ML-r²SCAN predicts that amorphous Si66Mg34 oxynitride with 21% N (remark: a learned potential made the glass) has a predicted band gap Eg including band-tail states of 3.5 eV.
ML-r²SCAN gives orthorhombic CeZnVO₄(OH) (Pnma) an electron effective mass m* of 27 m_0.
ML-r²SCAN gives PdCu on top of Ga₂AsP(110) an interfacial energy of 0.1 J m-2.
ML-HSE06 with spin-orbit coupling where it matters, averaged at 300 K, over all directions predicts that tetragonal Zr₂Ni₂AlSb (I-42d) has a HSE06 mean hole effective mass mh* of 1.5 m_0.